These calculated values have been blurred a little, so none is exact

1. Ti in P63/mmc, Cr_Ti with a neighbouring V_Ti, hcp: approximate r2SCAN migration barrier (within the (0 0 1) plane) 0.54 eV
2. germanium, Fe(i)^+1, unpaired electrons: 3: approximate r2SCAN (remark: The search reached its limit of time before it had tried every likely hop, so a lower path is likelier than usual) migration enthalpy (in all three dimensions) 0.11 eV
3. wurtzite BeO, diffusing N interstitials [-3]: approximate r2SCAN rate-limiting migration barrier (in all three dimensions) 3.22 eV
4. SiC in F-43m, Pd migration by the interstitial mechanism, 3C, charge 0: approximate HSE06 kinetic barrier to long-range diffusion (in all three dimensions) 1.81 eV
5. zinc-blende GaSb, mobile interstitial H [+1]: approximate HSE06 migration barrier (in all three dimensions) 0.53 eV
6. AlAs in F-43m, indium hopping via vacancies, zinc-blende, on Al's site, paired with a vacancy of Al, charge -3: approximate r2SCAN activation energy for migration (in all three dimensions) 2.3 eV
7. monoclinic HfO2, 0 state of interstitially diffusing Ni: approximate r2SCAN migration enthalpy (within the (1 0 0) plane) 1.47 eV
8. zinc-blende GaAs, diffusing Zr interstitials [+1], unpaired electrons: 3: approximate r2SCAN (remark: If the spin changes on the way, to 1 unpaired electrons, the barrier in r2SCAN could be as low as 1.26 eV) rate-limiting migration barrier (in all three dimensions) 1.6 eV
9. HfZrO4, As in interstitial configuration carrying total charge -1, ordered ferroelectric: approximate r2SCAN energy barrier for diffusion (excluding formation) (along [0 0 1]) 0.04 eV
10. monoclinic ZrO2, -1 state of Sb on interstitial sites: approximate r2SCAN kinetic barrier to long-range diffusion (within the (1 0 0) plane) 1.53 eV